Surrogate-model predictions

- Zr5Te4(100)/LaYO3(110) interface: estimated r2SCAN+rVV10 (remark: this method failed a lab check: work of separation) work of separation 1.16 J/m²
- I41/a CaZnF4(001) on P2/c YTaO4(001): estimated r2SCAN+rVV10 work of separation 2.1 J/m²
- NbB(001)/Mo2N(001) interface: estimated r2SCAN+rVV10 work of separation 4.08 J/m²
- Sr(001)/WB(110) interface: estimated r2SCAN+rVV10 (remark: this method has passed no lab check, and failed one on pairs that react) work of separation 1.94 J/m²
- R-3c LaAlO3(11-20) on Fm-3m K2SiF6(110): estimated r2SCAN+rVV10 work of separation 0.53 J/m²
- Re(0001)/Mo-terminated Mo2B(001) interface: estimated r2SCAN+rVV10 (remark: this method has passed no lab check, and failed one on pairs that react) work of separation 5.78 J/m²
- V2C(111)/Nb(100) interface: estimated r2SCAN+rVV10 work of separation 4.6 J/m²
- PtCoO2(11-20)/NbAs2(001) interface: estimated r2SCAN+rVV10 work of separation 3.28 J/m²
- I4/mcm Ta2Ni(110) on R-3m Sb(0001): estimated r2SCAN+rVV10 work of separation 3.12 J/m²
- Ni(111)/PbS(100) interface: estimated r2SCAN+rVV10 (remark: this method failed a lab check: work of separation) work of separation 2.01 J/m²
- KYS2(0001)/Ag3PSe4(010) interface: estimated r2SCAN+rVV10 work of separation 0.4 J/m²
- Sb2Te(0001)/Li3N(11-20) interface: estimated r2SCAN+rVV10 (remark: this method failed a lab check: work of separation) work of separation 0.67 J/m²
- K(110)/WO2(100) interface: estimated r2SCAN+rVV10 (remark: this method has passed no lab check, and failed one on pairs that react) work of separation 0.83 J/m²
- La(001) on Si-ended V3Si(111) (A15 structure): estimated r2SCAN+rVV10 (remark: this method has passed no lab check, and failed one on pairs that react) work of separation 2.79 J/m²
- Ni3C(11-23)/Be(10-10) interface: estimated r2SCAN+rVV10 work of separation 4.18 J/m²
- I4/mcm Ir3Si(110) on R-3m Ge4As2Te7(0001): estimated r2SCAN+rVV10 (remark: this method failed a lab check: work of separation) work of separation 2.9 J/m²
- F-43m GaN(110) on F-43m SiC(100): estimated r2SCAN+rVV10 work of separation 3.38 J/m²
- P63/mmc Hf(0001) on P63/mmc Ho(0001): estimated r2SCAN+rVV10 work of separation 3.04 J/m²
- MgF2(110)/Ag2GeS3(010) interface: estimated r2SCAN+rVV10 work of separation 0.59 J/m²
- Fd-3m Bi2Ru2O7(100) on Fm-3m HfN(100): estimated r2SCAN+rVV10 work of separation 2.87 J/m²
- Fm-3m YSb(100) on C2/c SrAl4O7(001): estimated r2SCAN+rVV10 (remark: this method failed a lab check: work of separation) work of separation 1.05 J/m²
- YCu5(10-10)/Co2B(101) interface: estimated r2SCAN+rVV10 work of separation 3.55 J/m²
- Mo3Ge(100)/PtS(101) interface: estimated r2SCAN+rVV10 (remark: this method failed a lab check: work of separation) work of separation 2.84 J/m²
- Pnma LaGaO3(100) on Cc Ga2Se3(010): estimated r2SCAN+rVV10 work of separation 1.1 J/m²